1L-WSe2 supported on RhTe2 by ML-r2SCAN+rVV10 → work of separation without relaxation 0.32 J/m²